Estimated by a model fitted to DFT

monoclinic HfO2, fluorine-on-oxygen substitution complexed with iron at an interstitial site (F_O–Fe_i) by ML-hybrid DFT (HSE06) (remark: shallow levels aren't counted) -> (+1/-1) transition level above the valence band 5.05 eV
α-Al2O3 (space group R-3c), Sn on Al's site next to interstitial H by estimated hybrid DFT (HSE06) -> complex binding energy (> 0 is attractive) for Sn_Al[+1] + H_i[-1] → (Sn_Al-H_i)[0] 1.74 eV
GaN, sodium-on-gallium substitution complexed with a scandium-on-gallium substitution (Na_Ga–Sc_Ga) by surrogate hybrid DFT (HSE06) (remark: shallow levels aren't counted) -> (-1/-2) double acceptor level above the valence band 1.12 eV
Si, chromium at an interstitial site complexed with lithium at an interstitial site (Cr_i–Li_i) by ML-hybrid DFT (HSE06) -> complex binding energy (> 0 is attractive) for Cr_i[0] + Li_i[+1] → (Cr_i-Li_i)[+1] 0.34 eV
4H-SiC, indium-on-carbon substitution complexed with a molybdenum-on-carbon substitution (In_C–Mo_C) by ML-hybrid DFT (HSE06) (remark: shallow levels aren't counted) -> (+2/+1) double donor level above the valence band 0.94 eV